Rough figures, taken from calculations and perturbed at random.

Within approximate HSE06 hybrid DFT, the metastable (-1/0) thermodynamic transition level above the valence band edge for a N$_\text{O}$-Si$_\text{La}$ pair in hexagonal lanthana (P$\bar{3}$m1, #164) comes to about 4.5 eV.
Q: What is the approximate HSE06 hybrid DFT metastable (-2/-1) thermodynamic transition level above the valence band edge for C on O's site next to N on O's site in HfZrO4 (Pc, an ordered alloy) (remark: a level of C_O–N_O may be missing)? A: 4.4 eV.
The metastable (-3/-2) thermodynamic transition level above the valence band edge for a W$_\text{Hf}$-O$_\text{i}$ pair in HfZrO$_{4}$ (HZO) (Pc, #7, modeled as an ordered alloy), according to approximate r2SCAN meta-GGA, is 4.50 eV.
If approximate r2SCAN meta-GGA is used for an Al$_\text{Hf}$-La$_\text{Zr}$ pair in HfZrO$_{4}$ (HZO) (Pc, #7, modeled as an ordered alloy) (remark: Al_Hf–La_Zr(0) can rearrange into a lower defect; the host may rearrange around Al_Hf–La_Zr(0); Al_Hf–La_Zr can rearrange into a lower defect), the resulting metastable (-1/0) thermodynamic transition level above the valence band edge is 0.6 eV.
Q: What is the approximate HSE06 hybrid DFT metastable (-3/-2) thermodynamic transition level above the valence band edge for a W$_\text{Hf}$-Zr$_\text{Hf}$ pair in m-hafnia (remark: some electrons of W_Hf–Zr_Hf(-3) may be the host's own)? A: about 5.27 eV.
The approximate r2SCAN meta-GGA prediction for the metastable (-2/-1) thermodynamic transition level above the valence band edge of a N$_\text{O}$-Si$_\text{Sc}$ pair in C-type scandia is about 4.2 eV.
With approximate HSE06 hybrid DFT, the metastable (0/+1) thermodynamic transition level above the valence band edge for an As$_\text{Si}$-Sn$_\text{Si}$ pair in α-quartz silica (P3$_{2}$21, #154) is about 4.50 eV.
Going by approximate HSE06 hybrid DFT, the metastable (0/+1) thermodynamic transition level above the valence band edge for a Si$_\text{La}$-Y$_\text{La}$ pair in A-lanthana should be 4.87 eV.
The short answer is that the approximate r2SCAN meta-GGA metastable (0/+1) thermodynamic transition level above the valence band edge for a Ge$_\text{Si}$-H$_\text{i}$ pair in 4H-silicon carbide is 1.75 eV.
For reference, the approximate HSE06 hybrid DFT metastable (-1/0) thermodynamic transition level above the valence band edge for a Ga$_\text{Al}$-La$_\text{Al}$ pair in α-aluminum oxide (R$\bar{3}$c, #167) is about 7.2 eV.
According to approximate r2SCAN meta-GGA, the metastable (+1/+2) thermodynamic transition level above the valence band edge for an As$_\text{N}$-Zn$_\text{Ga}$ pair in GaN (gallium nitride) (remark: As_N–Zn_Ga can rearrange into a lower defect) equals -0.50 eV.
